crystal; symmetry; case; functional; result
tetragonal Ba2CuPt3Ge4; P-4m2; -; ML-r2SCAN+rVV10; minimum plasma energy ħω_p 2.75 eV
monoclinic ordered ZnTe0.5Se0.5; Cm; at 300 K; ML-r²SCAN; τ_median of heat-conducting phonons 63 ps
tetragonal FeTaSiS6; P42nm; -; ML-r2SCAN+U; hole effective mass along [001] 3.1 m₀
F-43m ZnTe (110) on an I-42m Ag2ZnSnS4 (001) substrate; -; -; ML-r2SCAN+rVV10; interfacial dipole -0.30 eV
P-3m1 MgO2H2 (0001)/Fd-3m C (110) junction; -; -; ML-r2SCAN+rVV10 with HSE06 band edges; Ec(MgO2H2) - Ec(C) 2.41 eV
Lu2MnS4 thiospinel; -; -; ML-r2SCAN shifted to the HSE06 gap; estimated absorption onset relative to the band gap 0.743 eV
rhombohedral SrMg30Zn3Ag4; R-3m; -; ML-r²SCAN; R at the reflectance dip 79.9 %
orthorhombic ErNiGa4; Cmcm; -; ML-r²SCAN; unscreened Drude plasma frequency ħω_p 4.84 eV
monoclinic YFeC; P21/c; -; ML-r²SCAN; optical dielectric constant (imaginary part, 633 nm) 16.2
triclinic Cs2Na2SiO4; P-1; at 300 K; ML-r²SCAN; 90% thermal conductivity accumulation frequency 149 cm^-1
rhombohedral Ca3Sc4O9; R-3m; -; ML-r2SCAN shifted to the HSE06 gap; double refraction at long wavelengths 0.053
TiNiIrAu; F-43m; -; ML-r²SCAN; cohesive energy including spin-orbit coupling 5.19 eV atom⁻¹